ordered Re$_2$Mo$_{0.5}$W$_{0.5}$N (space group P4/mmm)
functional: ML-DFT-r2SCAN
G: 186 GPa

Co2 Cu1 Ge1 Sn1 (space group Pmma)
functional: ML-r2SCAN+rVV10
G: 76 GPa